Machine-learning estimates, not calculations

ML-estimated HSE predicts that substitutional palladium adjacent to nitrogen at an interstitial site in diamond cubic Si has an E_bind (isolated defects minus complex) for Pd_Si′ + Nᵢ× → (Pd_Si–Nᵢ)′ of 1.5 eV.
surrogate HSE gives Be on Hf's site next to interstitial H in HfO2 (Pca21) an E_bind (isolated defects minus complex) for Be_Hf× + Hᵢ• → (Be_Hf–Hᵢ)• of 1.11 eV.
surrogate HSE gives a manganese dopant on a zinc site adjacent to a titanium dopant on a zinc site in wurtzite ZnO an E_bind (isolated defects minus complex) for E_F at the VBM of -0.94 eV.
ML-estimated HSE gives a nitrogen dopant on a carbon site adjacent to a tantalum dopant on a silicon site in 3C-SiC (F4̄3m, no. 216) an E_bind (isolated defects minus complex) for N_C• + Ta_Si• + 2 e⁻ → (N_C–Ta_Si)× of 0.26 eV.
surrogate HSE predicts that an arsenic dopant on a gallium site adjacent to a sulfur dopant on a nitrogen site in wurtzite GaN (P6₃mc, no. 186) has an E_bind (isolated defects minus complex) for neutral defects of 0.57 eV.
surrogate HSE gives a gallium dopant on a titanium site adjacent to a lithium dopant on a titanium site in rutile TiO₂ an E_bind (isolated defects minus complex) for Ga_Ti• + Li_Ti′ → (Ga_Ti–Li_Ti)× of 0.61 eV.
ML-estimated HSE gives an arsenic dopant on an indium site adjacent to a manganese dopant on an indium site in zincblende InP (F4̄3m, no. 216) an E_bind (isolated defects minus complex) for As_In• + Mn_In′ → (As_In–Mn_In)× of 0.45 eV.
ML-HSE gives a silver dopant on a gallium site adjacent to a phosphorus dopant on an indium site in CuAu-I ordered In₀.₅Ga₀.₅As (alloy with ordered site occupancy) an E_bind (isolated defects minus complex) for Ag_Ga′′ + P_In•• → (Ag_Ga–P_In)× of 1.22 eV.
ML-estimated HSE predicts that a scandium dopant on a silicon site adjacent to oxygen at an interstitial site in β-Si₃N₄ (P6₃/m, no. 176) has an E_bind (isolated defects minus complex) for Sc_Si′ + Oᵢ′′ → (Sc_Si–Oᵢ)′′′ of -0.44 eV.
estimated HSE predicts that an aluminum dopant on an indium site adjacent to potassium at an interstitial site in bixbyite In₂O₃ (Ia3̄, no. 206) has an E_bind (isolated defects minus complex) for neutral defects of 0.27 eV.
ML-predicted HSE gives interstitial Be next to interstitial K in zinc-blende GaAs (F-43m) an E_bind (isolated defects minus complex) for Beᵢ× + Kᵢ• → (Beᵢ–Kᵢ)• of 0.32 eV.
ML-HSE gives a tantalum dopant on a gallium site adjacent to a zirconium dopant on a gallium site in β-Ga₂O₃ an E_bind (isolated defects minus complex) for Ta_Ga• + Zr_Ga• → (Ta_Ga–Zr_Ga)•• of -0.26 eV.
estimated HSE predicts that a copper dopant on a silicon site adjacent to a niobium dopant on a silicon site in α-quartz SiO₂ (P3₂21, no. 154) has an E_bind (isolated defects minus complex) for neutral defects of 4.73 eV.
ML-estimated HSE predicts that antisite zinc on the gallium sublattice adjacent to a vacant zinc site in InGaZnO₄ (P2/m, no. 10) (alloy with ordered site occupancy) has an E_bind (isolated defects minus complex) for Zn_Ga′ + Va_Zn′ → (Zn_Ga–Va_Zn)′′ of -0.14 eV.
surrogate HSE predicts that potassium at an interstitial site adjacent to manganese at an interstitial site in diamond-cubic Ge has an E_bind (isolated defects minus complex) for neutral defects of 0.33 eV.
ML-predicted HSE predicts that substitutional silver adjacent to substitutional silicon in diamond (C) has an E_bind (isolated defects minus complex) for E_F at the VBM of 1.37 eV.
estimated HSE predicts that iron at an interstitial site adjacent to hydrogen at an interstitial site in ordered Hf₀.₅Zr₀.₅O₂ (Pc, no. 7) (alloy with ordered site occupancy) has an E_bind (isolated defects minus complex) for Feᵢ′′ + Hᵢ′ → (Feᵢ–Hᵢ)′′′ of 0.34 eV.
ML-estimated HSE predicts that an oxygen dopant on an arsenic site adjacent to sodium at an interstitial site in cubic BAs (F4̄3m, no. 216) has an E_bind (isolated defects minus complex) for E_F at the CBM of 1.37 eV.
ML-HSE gives a lanthanum dopant on an aluminum site adjacent to a zinc dopant on an aluminum site in wurtzite AlN (P6₃mc, no. 186) an E_bind (isolated defects minus complex) for neutral defects of 0.5 eV.
ML-estimated HSE predicts that a copper dopant on an aluminum site adjacent to nickel at an interstitial site in α-Al₂O₃ has an E_bind (isolated defects minus complex) for neutral defects of 4.79 eV.
ML-predicted HSE predicts that a carbon dopant on an oxygen site adjacent to a vacant lanthanum site in hexagonal La₂O₃ has an E_bind (isolated defects minus complex) for neutral defects of 7.46 eV.
surrogate HSE gives a boron dopant on a silicon site adjacent to a strontium dopant on a germanium site in zincblende Si₀.₅Ge₀.₅ (alloy with ordered site occupancy) an E_bind (isolated defects minus complex) for neutral defects of 1.19 eV.
ML-HSE gives a vacant nitrogen site adjacent to lithium at an interstitial site in h-BN an E_bind (isolated defects minus complex) for Va_N× + Liᵢ• → (Va_N–Liᵢ)• of 1.08 eV.
ML-HSE predicts that F on O's site next to Te on O's site in rutile GeO2 (P42/mnm) has an E_bind (isolated defects minus complex) for F_O• + Te_O• → (F_O–Te_O)•• of 0.08 eV.